README: all listed values are machine-learned estimates of what the stated method would give and should not be cited as calculations or measurements. Some random noise has been added.

The ML-r2SCAN+rVV10 value of the relaxed separation work (lower of the values for leaving the impurity on the film or on the substrate) for the Cu(111)/ZnTiO3(0001) (ilmenite structure) boundary decorated with 12.0 atoms/nm² of H (remark: this method failed a lab check: a work of adhesion's change between two substrates) is about 0.78 J/m².
The relaxed work of separation that ML-r2SCAN+rVV10 assigns to Co(0001) on Ti-ended tetragonal perovskite-type PbTiO3(100) with 0.08 ML of O where the two meet (remark: this method failed a lab check: a work of adhesion's change between two substrates) is 1.39 J/m2.
The ML-r2SCAN+rVV10 interfacial work of separation for Sn(100) on TaN(11-20) (ε-TaN structure) with 13.4 S atoms per square nanometre where the two meet (remark: this method has passed no lab check, and failed one on pairs that react) is about 0.5 J/m2.
Property: separation energy per unit area (after relaxation, impurity kept on the side that minimizes the energy); system: B-ended W2B(001) (CuAl2 structure) coated with Bi(0001), with an amount of P equivalent to 1.43 ML at the boundary (remark: not checked against measurements); ML-r2SCAN value: about 0.09 J/m2.
ML-r2SCAN predicts the work of separation after relaxation for the Os(0001)/ZrO2-ended cubic perovskite-type BaZrO3(001) stack with 3/4 ML of N between the layers (remark: not checked against measurements) to be 0.1 J/m2.
Within ML-r2SCAN, the work of separation for RuAl(110) in contact with IrO2(110) (rutile structure) across an interface containing 10.0 H atoms per square nanometre (remark: not checked against measurements) comes to about 1.1 J/m2.
The ML-r2SCAN+rVV10 number for the relaxed separation work of Al(111) on HfSi2(111) (C49 structure) with an amount of N equivalent to 0.38 ML between them (remark: this method has passed no lab check, and failed one on pairs that react) is 1.7 J/m².
Within the ML-r2SCAN+rVV10 approximation, the relaxed separation work for a film of Al(111) on MoSi2(001) (molybdenum disilicide structure) with 1.1e15 F atoms per square centimetre at the interface (remark: this method has passed no lab check, and failed one on pairs that react) takes the value 1.0 J/m2.
